crystal & symmetry & case & method & remark & result \\
\hline
LuBi3N4 & Pm-3m, cubic & - & ML-HSE & - & estimated electronic band gap 0.20 eV \\
amorphous SiO2/HfO2 with an oxide layer of 50% In and 50% Mg & - & - & ML-r²SCAN & a learned potential made the glass; this method failed a lab check; the HfO2 is largely crystalline & threshold voltage shift -0.270 V \\
film of Al3Ir on amorphous ZrO2, with 7 O/nm² at the interface & - & - & ML-r²SCAN & a learned potential made the glass; this method failed a lab check & gate electrode EWF 3.58 eV \\
Bi2CaVO6 & P4mm & - & ML-r2SCAN+U & - & electron band mass 0.69 mₑ \\
Si0.875Ge0.03125Sn0.09375/In0.6875Al0.3125P on Si(001) & - & - & ML-HSE06 + spin-orbit coupling & this method failed a lab check & valence band offset ΔE_v (positive if lower in the second layer) 0.44 eV \\
MoTlK2F6 & Cmmm, orthorhombic & - & ML-r2SCAN+U & - & estimated electronic band gap 3.52 eV \\
Fm-3m KBr(100)/Cmc21 Ca3Ti2O7(100) interface & - & - & ML-r2SCAN+rVV10 & this method failed a lab check & separation work 0.47 J/m² \\
ADP & I-42d, tetragonal & native oxygen interstitial (O_i), in the growth that favours it most & ML-r2SCAN with HSE06 band edges & further charges may be stable & formation energy ΔE_f with the Fermi level at the center of the bandgap 2.74 eV \\
crystalline Zr3W on amorphous Al2O3 with 7 O/nm² between them & - & - & ML-r²SCAN & a learned potential made the glass; this method failed a lab check & gate electrode EWF 3.37 eV \\
ZnIrNiFe & I-42m, tetragonal & - & ML-r²SCAN & - & bare plasma frequency ω_pl 5.00 eV \\
BeLa4SrGeO10 & I-4, tetragonal & - & ML-r²SCAN & - & electron band mass 1.90 mₑ \\
melt-quenched amorphous GeSeS (atomic ratio Ge:Se:S = 17:58:25) & - & - & ML-r²SCAN & a learned potential made the glass & ε(0) 6.77 \\
ThY3Si2Ge4 & P3, trigonal & - & ML-r²SCAN & - & modulus of elasticity in shear 45.1 GPa \\
OsTm2Te & P63/mmc, hexagonal & - & ML-r²SCAN & - & E_f -0.74 eV atom⁻¹ \\
Be2ScLuFr2F12 & Fd-3m, cubic & - & ML-HSE & - & estimated electronic band gap 9.09 eV \\
amorphous Sb32Ge20Se48 & - & - & ML-r2SCAN+rVV10 & a learned potential made the glass & energy of formation -0.10 eV atom⁻¹ \\